SrSn(CO3)2 in P-1 / ML-r2SCAN+rVV10 / formation energy -1.96 eV/atom
In2SeS2 (010) in Cm, from the bulk band edges / ML-DFT-HSE06 / E_vac − E_VBM 6.48 eV
Be3In10Ag2Te19 in P6_3mc / ML-DFT-r2SCAN / high-frequency dielectric constant ε_∞ (r2SCAN) 9.7
BaZrO3 (100) (Pm-3m) with an In2O3 (100) (Ia-3) overlayer / ML-r2SCAN+rVV10 with HSE06 band edges / valence band offset of In2O3 with respect to BaZrO3 -0.50 eV
amorphous Al78Zr16Hf6 oxynitride with 26% N / ML-DFT-r2SCAN (remark: a learned potential made the glass) / total dielectric constant (electronic + ionic) 12.4
LaSF (001) (P4/nmm) with a MnPS3 (001) (C2/m) overlayer / ML-r2SCAN+rVV10 with HSE06 band edges / valence band offset of MnPS3 with respect to LaSF 0.06 eV
Zr3Pt2N2 in R-3m, (10-17) surface / ML-DFT-r2SCAN / work function 3.44 eV
TaTi4C4 (101) in I4/m / ML-DFT-r2SCAN / work function 3.15 eV